# Properties predicted by machine learning for materials that may not exist

compound	symmetry	case	method	defect formation energy (no ionic relaxation) [eV]
Cu2Se	P43212	neutral Se vacancy, Se-rich	ML-r2SCAN	3.05
CuO₄Sr₂	I4/mmm	neutral Sr vacancy defect, μ_Sr at the Sr-rich limit	ML-r2SCAN+U	10.3
Ce7Ti5SiSb17Pt14	P-42m	neutral Ce vacancy, Ce-rich	ML-r2SCAN	4.30
Ga₃Ge₂La₃Mn	P6̄2m	neutral La vacancy defect, μ_La at the La-rich limit	ML-r2SCAN	3.46
CdI2-type zinc dihydroxide	-	neutral O vacancy defect, μ_O at the O-rich limit	ML-r2SCAN+rVV10	5.09
BaPd6As4	P-6m2	neutral Ba vacancy, Ba-rich	ML-r2SCAN	3.18
Ba₃Bi₂O₉Sr	P3̄m1	neutral Ba vacancy defect, μ_Ba at the Ba-rich limit	ML-r2SCAN	10.6
Co₂GaW	Fm3̄m	neutral Ga vacancy defect, μ_Ga at the Ga-rich limit	ML-r2SCAN	2.87